# Approximate values from a learned model for real and hypothetical materials

compound & space group & system & method & remark & result \\
\hline
VGaB$_{3}$ & Cmcm, #63 & - & ML-r2SCAN & - & energy of formation -0.37 eV/atom \\
BeGeN2 & Pna21 & Ge on N's site & ML-DD-RSH-CAM & further charges may be stable & transition level above valence band (+1/0) 2.25 eV \\
ScTi2ZrN5 & Cmcm & - & ML-r2SCAN & - & energy of formation -1.81 eV/atom \\
cubic AcH$_{2}$(110) on cubic ZnAl$_{2}$O$_{4}$(110) & - & - & ML-r2SCAN+rVV10 & this method failed a lab check & work of separation 1.85 J/m² \\
CaSe & P6$_{3}$mc, #186 & diffusion of interstitial calcium, ion charge: 2, path: the easiest & ML-r2SCAN+rVV10 on a learned potential's paths & - & migration barrier 0.66 eV \\
RbTlSnCl$_{6}$ & P312, #149 & - & ML-HSE06 & - & predicted band gap 3.79 eV \\
TaMn–amorphous HfO$_{2}$ interface & - & - & ML-r2SCAN & a learned potential made the glass; this method failed a lab check & effective work function 3.82 eV \\
amorphous Mg$_{0.44}$Ge$_{0.32}$Ta$_{0.24}$O$_{1.68}$ & - & - & ML-r2SCAN & a learned potential made the glass & formation energy -2.66 eV/atom \\
FeMgLi$_{2}$Si$_{5}$O$_{13}$ & P-1 & - & ML-HSE06 & - & predicted band gap 3.87 eV \\
Nb$_{6}$SnBi & Pm-3, #200 & - & ML-r2SCAN & - & plasma frequency 3.03 eV \\
LiSrAsS$_{3}$ & P2$_{1}$/c, #14 & - & ML-r2SCAN+rVV10 & - & hole mass 1.51 m_e \\
amorphous Nb$_{0.68}$Bi$_{0.27}$Si$_{0.05}$O$_{2.205}$ & - & - & ML-r2SCAN+rVV10 & a learned potential made the glass & formation energy -2.55 eV/atom \\
Y$_{3}$Mg$_{3}$CuAgZn & P-6m2, #187 & - & ML-r2SCAN & - & energy of formation -0.24 eV/atom \\
ZnBeS2 & Pmn21 & Be on Zn's site, in the growth that favours it most & ML-r2SCAN+rVV10 with HSE06 band edges & further charges may be stable & formation energy with Fermi level in mid gap -0.01 eV \\
MgGeTeRh$_{2}$ & R-3m, #166 & - & ML-r2SCAN+rVV10 & - & energy of formation -0.46 eV/atom \\
PtTi$_{4}$N$_{3}$ & R-3m, #166 & - & ML-PBEsol & - & phonon-limited resistivity at 300 K 47 μΩ cm \\
Rb6BSb3 & P21/m & (100) surface, from the bulk band edges & ML-r2SCAN+rVV10 & - & ionization energy 2.08 eV \\
Na3CaFeO4 & P-1 & - & ML-r2SCAN+U & without LO-TO splitting & top optical phonon 651 cm-1 \\
CaAgSbTe$_{3}$ & P2$_{1}$/m, #11 & nitrogen replacing tellurium & ML-r2SCAN+rVV10 with HSE06 band edges & further charges may be stable & transition level above valence band (0/-1) 0.00 eV \\
Li$_{2}$Ca$_{2}$P$_{3}$O$_{10}$ & I4/mmm, #139 & - & ML-r2SCAN & - & plasma frequency 1.70 eV \\
GaSb/InGaSb (In content 12.5%) on a (001) In$_{0.625}$Al$_{0.375}$As substrate & - & - & ML-HSE06 + spin-orbit coupling & this method failed a lab check & electron barrier from the first layer into the second -0.10 eV \\
amorphous Ge6In53Se41 & - & - & ML-r2SCAN & a learned potential made the glass & static dielectric constant 26.3 \\
interface between Co(0001) and LaScO$_{3}$(001) & - & - & ML-r2SCAN+rVV10 & this method failed a lab check & work of separation 1.55 J/m² \\
CuMg$_{6}$Sn$_{2}$ & P4$_{2}$/mnm, #136 & - & ML-r2SCAN & - & shear modulus 22.3 GPa \\
MgMoO4 & Cmcm & O vacancy & ML-r2SCAN with HSE06 band edges & further charges may be stable & transition level above valence band (+1/0) 3.53 eV \\
LaAlS3 & P21/m & at 300 K & ML-r2SCAN & - & isotopically pure lattice thermal conductivity 2.04 W/(m K) \\
Mg$_{2}$ZnTe$_{3}$ & Cc, #9 & antisite zinc on the tellurium sublattice & ML-HSE06 & further charges may be stable & transition level above valence band (0/-1) 2.15 eV \\
amorphous La$_{0.6}$Ba$_{0.23}$Hf$_{0.17}$O$_{1.47}$ & - & - & ML-r2SCAN with HSE06's shift & a learned potential made the glass; this method failed a lab check & predicted Tauc gap 4.84 eV \\
interface between Co(0001) and Ta$_{2}$C(01−12) & - & - & ML-r2SCAN+rVV10 & this method failed a lab check & work of separation 3.92 J/m² \\
interface between TiN(001) and LaOBr(001) & - & - & ML-r2SCAN+rVV10 with HSE06 band edges & - & electron barrier 0.48 eV \\
Ru$_{7}$B$_{3}$ & P6$_{3}$mc, #186 & neutral boron vacancy, B-rich & ML-r2SCAN & - & defect formation energy 1.31 eV \\
GeC & R3m, #160 & - & ML-r2SCAN & - & static permittivity 10.8 \\